a-SiO2/ytterbium oxide/a-HfO2 heterostructure
functional: ML-r²SCAN
remark: a learned potential made the glass; this method failed a lab check; the HfO2 is largely crystalline
shift in threshold voltage: -0.25 V

CoInGaO4(101) surface (Imma, no. 74), from the bulk band edges
functional: ML-HSE
ionization potential (IP): 5.3 eV

interface of CaSn0.5Zr0.5O3 with SrZrO3, (001) orientation, at the in-plane lattice constant of K0.5Na0.5TaO3
functional: an ML model of a dielectric-dependent hybrid + SOC
remark: this method failed a lab check
conduction band step from the first layer to the second layer: -0.7 eV

Bi (Cmce, no. 64), dilute substitutional B dopant
functional: ML-r2SCAN+rVV10
impurity solution energy relative to its pure element: 2.7 eV

ordered Hf0.5Zr0.5Os (P6_3mc, no. 186)
functional: ML-r²SCAN
compression modulus: 222 GPa

V5Te4 (I4/m, no. 87), V–Te exchange defect, charge: 0
functional: ML-r²SCAN
formation energy of a close antisite pair: 5.0 eV

Ni3Ge (P-4m2, no. 115), pair of Ge_Ni and Ni_Ge antisite defects, charge: 0
functional: ML-r²SCAN
formation energy of a close antisite pair: 1.7 eV

HfGa4SeO10 (P-1, no. 2), neutral missing O atom, O-rich conditions
functional: ML-r²SCAN
formation enthalpy: 3.4 eV

Ni in Rh at 600 K
functional: ML-r²SCAN
free energy of grain boundary segregation: -0.2 eV

TaPt7 (P-6m2, no. 187), pair of Pt_Ta and Ta_Pt antisite defects, charge: 0
functional: ML-r²SCAN
formation energy of a close antisite pair: 1.2 eV

Ba3Sr9Ca3MgTe16 (P6_3/mmc, no. 194), missing Ca atom, at the chemical potential limit most favorable to the defect
functional: ML-r2SCAN+rVV10 with HSE06 band edges
remark: further charges may be stable
formation energy for EF in the middle of the band gap: 0.9 eV

Mg2Zn2In (Cmmm, no. 65)
functional: ML-r²SCAN
E_f: -0.1 eV atom⁻¹

MoSi2N4 monolayer/HfN(100)
functional: ML-r2SCAN+rVV10
unrelaxed interfacial cleavage energy: 0.8 J m⁻²

WSe2 monolayer channel with an a-Nb0.8Mg0.2O2.4 dielectric
functional: ML-r2SCAN with hybrid band edges
remark: a learned potential made the glass; this method failed a lab check
conduction band step from the semiconductor to the insulator: -0.2 eV

P21/m Nb2Se3(10-1) on R-3 ZnPdF6(01-12)
functional: ML-r2SCAN+rVV10 with HSE06 band edges
remark: this method failed a lab check
Schottky barrier height for electrons: 0.6 eV

MgCdS2 (P-4m2), (112) surface, from the bulk band edges
functional: ML-r2SCAN+rVV10
ionization potential (IP): 6.6 eV